Machine-learning estimates, not calculations

1. cobalt(100) (Fm-3m)/Pd2B(101) (Pnnm): ML-predicted r2SCAN+rVV10 ideal work of separation 3.8 J m⁻²
2. LaGa2(0001) (P6/mmm)/strontium sulfide (100) (Fm-3m): ML-predicted r2SCAN+rVV10 (remark: this method failed a lab check: work of separation) ideal work of separation 0.73 J m⁻²
3. Nb3Pt(110) (Pm-3n)/TmNiSb(110) (F-43m): ML-predicted r2SCAN+rVV10 (remark: this method failed a lab check: work of separation) ideal work of separation 3.17 J m⁻²
4. gallium arsenide (111)B (F-43m)/Cu2HgSiSe4(010) (Pmn2_1): ML-predicted r2SCAN+rVV10 ideal work of separation 0.52 J m⁻²
5. LaZn(110) (Pm-3m)/magnesium silicide (110) (Fm-3m): ML-predicted r2SCAN+rVV10 (remark: this method failed a lab check: work of separation) ideal work of separation 1.71 J m⁻²
6. TiTc(110) (Pm-3m)/cadmium tin phosphide (101) (I-42d): ML-predicted r2SCAN+rVV10 (remark: this method failed a lab check: work of separation) ideal work of separation 2.7 J m⁻²
7. gold(111) coating on Ca-terminated calcium titanate (010) (orthorhombic perovskite type): ML-predicted r2SCAN+rVV10 (remark: this method failed a lab check: a work of adhesion's change between two substrates) ideal work of separation 0.89 J m⁻²
8. P63/mcm Y5Si3(10-10) on Im-3m Na(100): ML-predicted r2SCAN+rVV10 ideal work of separation 0.9 J m⁻²
9. vanadium diboride (10-12) (P6/mmm)/rhodium(100) (Fm-3m): ML-predicted r2SCAN+rVV10 ideal work of separation 5.27 J m⁻²
10. titanium monoxide (001) (C2/m)/yttrium dihydride (110) (Fm-3m): ML-predicted r2SCAN+rVV10 ideal work of separation 2.03 J m⁻²
11. Ta3B2(100) (P4/mbm)/YCu5(10-10) (P6/mmm): ML-predicted r2SCAN+rVV10 ideal work of separation 3.4 J m⁻²
12. Pnma Ir2Si(001) on P63mc CdBr2(0001) [4H polytype]: ML-predicted r2SCAN+rVV10 (remark: this method failed a lab check: work of separation) ideal work of separation 0.42 J m⁻²
13. Pnma Ir2Si(100) on Fm-3m CaF2(111): ML-predicted r2SCAN+rVV10 (remark: this method failed a lab check: work of separation) ideal work of separation 0.43 J m⁻²
14. Cmcm Ca3VN3(010) on P-3m1 La2O2S(01-11): ML-predicted r2SCAN+rVV10 ideal work of separation 0.81 J m⁻²
15. scandium monoselenide (100) (Fm-3m)/ZrRu(111) (Pm-3m): ML-predicted r2SCAN+rVV10 ideal work of separation 2.76 J m⁻²
16. CuPd(110) coating on hafnium disilicide (101) (C49 type): ML-predicted r2SCAN+rVV10 (remark: this method has passed no lab check, and failed one on pairs that react) ideal work of separation 3.45 J m⁻²